Every entry in this file is a machine-learned estimate of what the listed functional would return, not a calculated or measured result. Some random noise has been added.

With ML-r²SCAN, the relaxed interfacial work of separation for Ca(111)/Ti-terminated Ti₂AlC(0001) (211 MAX type) with an amount of S equivalent to 1.57 ML between film and substrate (remark: not checked against measurements) is 1.8 J m-2.
ML-r²SCAN | an interface between Rh₂Si and SiGe(001) containing the Na interstitial (remark: an idealized interface) | interface segregation energy (lowest-energy interface site minus semiconductor bulk site) | about -2.0 eV
Evaluating the binding energy (positive if bound) for neutral pair from neutral constituents for copper substituting for tin complexed with silver substituting for tin in cassiterite (SnO₂) with ML-HSE06 gives 0.49 eV.
For the Nb(110)/Ti-terminated Ti₅Si₃(0001) (Mn5Si3 type) boundary decorated with 5.6 atoms of H per square nanometre (remark: this method has passed no lab check, and failed one on pairs that react), we find the ML-r2SCAN+rVV10 relaxed adhesion energy (work per area to split the interface, minimized over which surface keeps the impurity) to be 3.1 J m-2.
Estimated best-site segregation energy for Ru at an interstitial site at the interface of Ge(001) with an overlayer of HfSn (remark: an idealized interface) (ML-r²SCAN): -3.28 eV.
Entry for a film of Sb(0001) on HfO₂(1̄11) (baddeleyite structure) with an amount of Cl equivalent to 1.88 ML at the interface (remark: not checked against measurements): ML-r²SCAN separation energy per unit area (after relaxation, impurity kept on the side that minimizes the energy) = 0.10 J m-2.
The ML-r2SCAN+rVV10 data give the relaxed interfacial work of separation for a film of Ca(111) on B-terminated W₂B(001) (CuAl2 type) with 1.1e15 H atoms per square centimetre at the interface (remark: this method has passed no lab check, and failed one on pairs that react) as 1.4 J m-2.
The predicted separation energy per unit area (after relaxation, impurity kept on the side that minimizes the energy) for ZrO₂(210) (polar orthorhombic hafnia structure) covered first with 4.3 atoms of Cl per square nanometre and then with Mo(110) (remark: not checked against measurements), using ML-r²SCAN, is 0.2 J m-2.
The ML-HSE06 number for the total vacancy-dopant binding energy of the vacancy-dopant cluster Mg2B2V in diamond cubic Si (Fd-3m) (remark: all defects neutral) is about 4.4 eV.
Applied to Ge containing the C interstitial attached to a vacant site bordered by two In in substitutional positions (remark: all defects neutral), ML-HSE06 gives the stepwise interstitial binding energy as 4.2 eV.
As for an interface between Re and SiGe(001) containing an interstitial Pd atom (remark: an idealized interface), the dopant segregation energy (best interface site relative to the semiconductor interior, negative if the interface is preferred) with ML-r²SCAN comes out at about -1.66 eV.
ML-r2SCAN+rVV10 | the W(110)/LaAlO₃(101̄4) (rhombohedral perovskite type) interface after the addition of 7.4 atoms/nm² of B (remark: this method failed a lab check: a work of adhesion's change between two substrates) | relaxed adhesion energy (work per area to split the interface, minimized over which surface keeps the impurity) | 2.0 J m-2
ML-HSE06 binding energy (positive if they attract) (between neutral defects) for the selenium–nickel complex (Se$_{\mathrm{Ge}}$–Ni$_{\mathrm{i}}$) in α-germanium: 0.62 eV.
Turning to the fluorine interstitial neighboring arsenic replacing silicon in zincblende SiGe (F$\bar{4}$3m, atomically ordered alloy), the ML-HSE06 binding energy (positive if they attract) (between neutral defects) amounts to 1.9 eV.
For a system consisting of Al at an interstitial site at the boundary between SiGe(001) and a film of Er₅Si₃ (remark: an idealized interface), the ML-r²SCAN dopant segregation energy (positive if the dopant prefers the semiconductor interior to every interface site) is -2.9 eV.
Turning to a layer of Pd(001) on a substrate of Al₂O₃(112̄0) (corundum structure) with 1.3e15 atoms/cm² of Mg sandwiched between them (remark: this method failed a lab check: a work of adhesion's change between two substrates), the ML-r2SCAN+rVV10 work of separation after relaxation amounts to 1.83 J m-2.
For an extra Ta atom on the monolayer immediately neighbouring the Be-on-W substitution in WSe₂ monolayer, ML-HSE06 gives the binding energy (drop in energy from two distant neutral defects to one neutral pair) as 4.0 eV.
